ML-r²SCAN gives ScPdAu4 (space group Cmmm) a Drude plasma frequency of 4.9 eV. ML-r2SCAN+rVV10 predicts that Sn3Te4 (space group R-3m) has a Drude plasma frequency of 3.3 eV. ML-r²SCAN predicts that Sc2CdN (space group Pmmn) has a Drude plasma frequency of 3.0 eV. ML-r²SCAN gives Ba2Pd3Al9 (space group C2/c) a Drude plasma frequency of 2.7 eV. ML-r²SCAN predicts that Ce3Cu2NiSb6 (space group Pmm2) has a Drude plasma frequency of 2.8 eV. ML-r²SCAN predicts that Mg3Pt3Ge4 (space group Im-3m) has a Drude plasma frequency of 3.8 eV. ML-r²SCAN predicts that SrRu2Bi2Co (space group P4/mmm) has a Drude plasma frequency of 2.7 eV. ML-r²SCAN predicts that Sc3RhZn8 (space group Cm) has a Drude plasma frequency of 2.9 eV. ML-r²SCAN gives W2S3 (space group P21/m) a Drude plasma frequency of 2.9 eV. ML-r²SCAN predicts that Sr12Mg3Al9In2Ag16 (space group I-4) has a Drude plasma frequency of 2.4 eV. ML-r²SCAN gives Ti12SnBi3 (space group Pmmm) a Drude plasma frequency of 2.3 eV. ML-r²SCAN gives Eu3Mg2As4 (space group Immm) a Drude plasma frequency of 0.8 eV.